Machine-learning estimates, not calculations

Formula & System & Method & Energy barrier for diffusion (excluding formation) [eV] \\
\hline
SiC & W on the Si site paired with a Si vacancy, q = 0, 4H & estimated r2SCAN & 5.1 \\